## KCO2N5 (space group P21/c), (010) surface, from the bulk band edges
ML-DFT-r2SCAN results
valence band maximum below the vacuum level: 6.30 eV

## amorphous Sr40Si38Y22 oxynitride with 5% N
ML-DFT-r2SCAN results
remark: a learned potential made the glass
estimated electronic band gap taking tail states into account: 3.76 eV

## Bi-II, dilute solid solution of magnesium
ML-r²SCAN+rVV10 results
heat of solution ΔH_sol from the pure element: 0.16 eV

## Fm-3m HfN(100) on P63/mmc PtSn(10-10)
ML-r²SCAN+rVV10 results
remark: this method failed a lab check
ideal work of separation (W_sep): 1.85 J m-2

## In3GaGe2Pt4 (space group Cm, no. 8)
ML-DFT-r2SCAN results
plasma frequency: 4.98 eV

## ML Sb2Te3 on a NbC(100) electrode
ML-r²SCAN+rVV10 with HSE06 band edges results
remark: this method failed a lab check
n-type Schottky barrier height: -0.37 eV

## ZrNi/ZnO(0001) interface
ML-DFT-r2SCAN results
interfacial energy γ: -4.37 J m-2

## NaSr2O5P (space group I4/mcm, no. 140)
ML-DFT-r2SCAN results
estimated E_gap: 4.03 eV